Crystal, Space group, Case, Theory, Remark, Result
β-Al1.25In0.5Ga0.25O3/β-Al0.75Ga1.25O3 on β-Al0.25In0.25Ga1.5O3(−201), -, -, an ML model of a dielectric-dependent hybrid + SOC, this method failed a lab check, electron barrier from the first layer into the second -0.13 eV
junction between In0.25Ga0.75As0.375P0.625 and InxAl1−xP (x = 0.125) grown on In0.25Al0.75P(001), -, -, ML-HSE06 + SOC, this method failed a lab check, electron barrier from the first layer into the second -0.35 eV
Sr2ZnO2BrCl, I4mm, -, "ML-r²SCAN, quasi-harmonic to first order", -, mean linear thermal expansion at 300 K by r2SCAN 19.0 10⁻⁶/K
Dy2Li2Sn, P4/mbm, "Sn–Li exchange defect, charge: 0", ML-r2SCAN meta-GGA, -, energy to exchange two nearby atoms 1.41 eV
BaCuAlSi2S7, P61, -, ML-r2SCAN meta-GGA, -, formation energy -1.13 eV per atom
Pt(001)/α-cristobalite-structured SiO2(001) interface, -, -, ML-r²SCAN+rVV10 with HSE06 band edges, -, electron barrier 4.06 eV
NaHf2N3, I4/mmm, -, ML-r2SCAN meta-GGA, -, electronic permittivity by r2SCAN 6.40
ErAu2/ZnSe(001), -, -, ML-r2SCAN meta-GGA, -, interface energy -0.24 J/m²
HfRu2As, Pnma, -, ML-r2SCAN meta-GGA, -, shear modulus 81 GPa
TiRu/diamond(100), -, -, ML-r²SCAN with HSE06 band edges, this method failed a lab check, electron barrier 4.16 eV
junction between GaAs1−xSbx (x = 0.5) and AlAs1−xPx (x = 0.4375) grown on Si0.75Ge0.25(001), -, -, ML-HSE06 + SOC, this method failed a lab check, hole barrier from the first layer into the second 1.49 eV
"non-crystalline Te–In–O (21.4 at.% Te, 14.3 at.% In and 64.3 at.% O)", -, -, ML-r²SCAN+rVV10, a learned potential made the glass, density 5.88 g/cm³
Na4MgSb2TiS8, C2/m, -, ML-GW (G₀W₀@r²SCAN), -, estimated band gap 1.43 eV
C3Ge8, C2/m, (201) surface, ML-RPBE, -, adsorption energy of H by RPBE -0.43 eV
Sc4PdRu3, I4/mmm, -, ML-r2SCAN meta-GGA, -, plasma frequency 5.48 eV
Ru(0001)/YTaO4(010) interface, -, -, ML-r²SCAN+rVV10 with HSE06 band edges, -, electron barrier 1.28 eV
Y8Se3S9, R-3c, "Se vacancy migration, ion charge: -2, path: the easiest", ML-HSE06 on a learned potential's paths, -, migration barrier 1.67 eV
SrNiN, Pnma, (001) surface, ML-RPBE, -, adsorption energy of H by RPBE -0.33 eV
MoOF2, Cmcm, -, ML-r²SCAN+U, -, hole mass 1.27 m_e
Mg2InWO6, P1, -, ML-r²SCAN+U, -, mean electron effective mass 2.06 electron masses
Hg6Tl, P4/mmm, -, ML-r²SCAN+rVV10, -, bulk modulus 32.2 GPa
PtGe2O6, P21/c, -, ML-r2SCAN meta-GGA, -, estimated band gap 1.59 eV
Cu4OF6, P63mc, -, ML-r2SCAN meta-GGA, -, mean electron effective mass 11.3 electron masses
K3TaO4, Fmm2, Nb on Ta's site, ML-HSE06 hybrid DFT, further charges may be stable, transition level above valence band (+1/0) 1.04 eV
TiGa3/diamond(100), -, -, ML-r²SCAN with HSE06 band edges, this method failed a lab check, electron barrier 3.95 eV
Zn2B2C3N, P-3m1, "N vacancy migration, path: the easiest", ML-r²SCAN on a learned potential's paths, -, migration barrier 2.50 eV
ZnAc4Se3, Cmmm, -, ML-r2SCAN meta-GGA, -, shear modulus 28.9 GPa
La5Al3, I4/mcm, "Al–La exchange defect, charge: 0", ML-r2SCAN meta-GGA, -, energy to exchange two nearby atoms 1.17 eV
Ca2In(BO3)2, C2/m, -, ML-r²SCAN and HSE06, -, electronic permittivity 3.33
NaPd6As4, Pmmn, -, ML-r2SCAN meta-GGA, -, shear modulus 25.1 GPa
non-crystalline PTeS (atomic ratio P:Te:S = 35:32:33), -, -, ML-r²SCAN with HSE06's shift, a learned potential made the glass; this method failed a lab check, estimated Tauc gap 1.07 eV
cubic GaN(100)/L-Mg2NF(001) interface, -, -, ML-r²SCAN+rVV10 with HSE06 band edges, -, valence offset (film less substrate) 0.19 eV